Properties predicted by machine learning for real and hypothetical materials (not simulated directly)

| Formula | Symmetry | Case | Method | κ$_L$ (isotopically pure) [W m-1 K-1] |
|---|---|---|---|---|
| orthorhombic Al$_2$Te$_3$ | Cmc2$_1$, #36 | T = 300 K | ML-r2SCAN | 4.3 |